Properties predicted by machine learning for real and hypothetical materials (not simulated directly)

When the ZnO(10−10)–Fe(110) interface is calculated with ML-r²SCAN+rVV10 with HSE06 band edges, the n-type SBH is -0.1 eV.

We ran ML-DFT-r2SCAN on the (010) surface plane of FeIr7C16 in P1 and found that its surface formation energy is 2.3 J m⁻².

We ran ML-r²SCAN with HSE06 band edges on interstitial O in La2Hf2O7 in P21/c (remark: further charges may be stable) and found that its charge-state transition level (-1/0) referenced to the VBM is 1.7 eV.

When amorphous Hf73Mg27 oxide is calculated with ML-r²SCAN+rVV10 (remark: a learned potential made the glass), the energy of formation ΔE_f is -3.6 eV per atom.

We ran ML-DFT-r2SCAN on a neutral As vacancy in RbAs4O6I in P6/mmm (As-rich) and found that its E_form is 4.3 eV.

We ran an ML model of a dielectric-dependent hybrid with spin–orbit coupling on AgTaO3/SrZrO3 on LaAl0.5Y0.5O3(001) (remark: this method failed a lab check) and found that its valence band offset ΔE_v (positive if lower in SrZrO3) is 1.1 eV.

We ran ML-HSE06 with spin–orbit coupling on In0.625Al0.375As0.6875Sb0.3125/In0.375Al0.0625Ga0.5625P on GaAs(001) (remark: this method failed a lab check) and found that its valence band offset ΔE_v (positive if lower in In0.375Al0.0625Ga0.5625P) is 1.0 eV.

When ScB12 on AlAs(001) is calculated with ML-DFT-r2SCAN, the interfacial energy γ is 1.7 J m⁻².

When orthorhombic ZrSi(001) deposited on cubic HfO2(111) is calculated with ML-r²SCAN+rVV10 (remark: this method failed a lab check), the interfacial work of separation is 1.3 J m⁻².

We ran ML-r²SCAN with HSE06's shift on a-Ge–Te–Se (28 at.% Ge, 10 at.% Te and 62 at.% Se) (remark: a learned potential made the glass; this method failed a lab check) and found that its estimated Tauc gap energy E_T is 1.5 eV.

We ran ML-DFT-r2SCAN on CrMnSi in Pnma and found that its intraband plasma frequency is 2.2 eV.

We ran ML-r²SCAN+rVV10 on InKRb2Br4 in P2/m and found that its valence-band hole effective mass is 4 m0.

When dilute-limit Ru incorporation in Ag is calculated with ML-DFT-r2SCAN, the solution enthalpy referenced to the pure solute element is 2.0 eV.

We ran ML-HSE06 with spin–orbit coupling on Al0.125Ga0.875As0.8125P0.1875/In0.5Al0.5As on GaAs(001) (remark: this method failed a lab check) and found that its valence band offset ΔE_v (positive if lower in In0.5Al0.5As) is 0.0 eV.

When Ba0.5Pb0.5Zr0.25Ti0.75O3/NaSbO3 on SrTiO3(001) is calculated with an ML model of a dielectric-dependent hybrid with spin–orbit coupling (remark: this method failed a lab check), the conduction band offset ΔE_c (positive if lower in Ba0.5Pb0.5Zr0.25Ti0.75O3) is -1.0 eV.

We ran ML-r²SCAN with HSE06 band edges on TaNi2 in contact with InAs(110) (remark: this method failed a lab check) and found that its n-type SBH is -0.5 eV.

We ran ML-r²SCAN+rVV10 with HSE06 band edges on Te-site N in ZnBAsTe in R3m (remark: further charges may be stable) and found that its charge-state transition level (-1/0) referenced to the VBM is 0.0 eV.

We ran ML-DFT-r2SCAN on the (801) surface plane of Nb14HfLa in Pmmm and found that its surface formation energy is 1.9 J m⁻².

We ran ML-r²SCAN, with HSE06's ε∞ on Li6Zn3B4O12 in P-1 and found that its ε_s is 7.

We ran ML-r²SCAN with HSE06 band edges on Ca-site Li in Ca4SiN4 in P21/c (remark: further charges may be stable) and found that its charge-state transition level (-1/0) referenced to the VBM is 0.7 eV.

When the (101) surface plane of chalcopyrite FeCuSe2 (from the bulk band edges) is calculated with ML-DFT-HSE06, the ionization potential is 6.3 eV.

We ran ML-DFT-r2SCAN on the (101) surface plane of Ba2HgAl2O6 in Pnnm and found that its ionization potential is 4.5 eV.

When MgZnTeSe in P21 is calculated with ML-r²SCAN+rVV10, the κ_L (avg., isotopically pure, 300 K, r2SCAN-BTE) is 9 W/(m K).

We ran ML-DFT-r2SCAN on ZnGa2TiN4 in P-42m (temperature: 300) and found that its κ_L (avg., isotopically pure, 300 K, r2SCAN-BTE) is 70 W/(m K).